Neural-network predictions

With ML-r²SCAN, we obtain for the (010) surface of Sc4MnLiS8 (#8) an energy of hydrogen adsorption with the regularized-restored SCAN (r²SCAN) functional of -0.23 eV.
With ML-r²SCAN+rVV10, we obtain for amorphous As15In71P14 (remark: a learned potential made the glass) a Young's modulus of 45.9 GPa.